CoAl(110) bonded to ZnWO4(010) (wolframite type)
functional: ML-r2SCAN+rVV10 with HSE06 band edges
electron Schottky barrier: 0.45 eV

interface between ZrPt3 and 3C-SiC(110)
functional: ML-r²SCAN
interfacial energy per unit area (γ_int): 1.70 J m-2

Zr [P6/mmm], dilute Mg solute
functional: ML-r²SCAN
impurity solution energy relative to its pure element: 0.26 eV

Sr2Ni4SbAs3 [P-4m2]
functional: ML-r²SCAN
bulk modulus B0: 96 GPa